Within ML-r2SCAN+rVV10, the SnTh (211) surface (No. 62) is found to have a surface energy per unit area of 1.16 J/m².